formula	space group	functional	direct-transition absorption coefficient α(589 nm) [per μm]
tetragonal AlInMgSe4	I-4, No. 82	ML-r2SCAN+rVV10 shifted to the HSE06 gap	0.0
triclinic CdSi2Pb3O8	P-1, No. 2	ML-r2SCAN shifted to the HSE06 gap	0.0
monoclinic C8H14FeN4O6	P21, No. 4	ML-r2SCAN+rVV10 shifted to the HSE06 gap	0.0
monoclinic Pd4Zr4Li3KF24	C2, No. 5	ML-r2SCAN shifted to the HSE06 gap	0.0